According to ML-r2SCAN meta-GGA, the Al_Zn + Zn_Al antisite pair in trigonal Al4 Mg3 Zn9 (space group #164) (charge: 0) has a ΔE for site exchange of a nearby atom pair of -0.1 eV. At the ML-r2SCAN meta-GGA level, amorphous Al0.41Hf0.34Si0.25O1.24N0.37 (remark: a learned potential made the glass) shows a static relative permittivity of 12. At the ML-r2SCAN meta-GGA level, AlP(110) with a Ni3Si overlayer shows a specific interfacial energy of 1.2 J/m2. At the ML-r2SCAN meta-GGA level, a neutral Cs monovacancy (VCs) in monoclinic Cs2 Np1 O6 Rb3 (space group #12) (Cs-rich) shows a formation energy E_f of 3.6 eV. According to ML-r2SCAN meta-GGA, tetragonal Mn1 Pt9 Ta2 (space group #123) has a formation enthalpy of -0.7 eV per atom. According to an ML model of the study of adsorption in HSE06 (starting from r2SCAN's structures), tetragonal Co4 Sn5(100) (space group #123) has a HSE06 adsorption energy of CO of -2.0 eV. At the ML-r2SCAN+rVV10 level, cubic Be4 Se3 Te1(210) (space group #215) shows an E_surf of 1.0 J/m2. According to ML-r2SCAN meta-GGA, tetragonal Ag1 S2 Tm1 (space group #109) has a formation enthalpy of -1.5 eV per atom. At the ML-RPBE level, tetragonal Ag2 Al2 Bi1 Tl3(001) (space group #139) shows an energy of nitrogen adsorption with the revised Perdew–Burke–Ernzerhof (RPBE) functional of 1.6 eV. At the ML-r2SCAN+rVV10 level, tetragonal Bi1 Nd1 O1 Te2(001) (space group #129) (remark: 4f levels left out) shows an IP of 5.2 eV. At the ML-r2SCAN with hybrid band edges level, a-Si0.8Nd0.2O1.9 on top of 4H-SiC (remark: a learned potential made the glass; this method failed a lab check; 4f levels left out) shows a ΔEc (Si0.8Nd0.2O1.9 relative to 4H-SiC) of 2.4 eV. At the ML-r2SCAN+rVV10 level, triclinic H2 O9 Se4 (space group #2) shows a predicted band gap of 3.8 eV.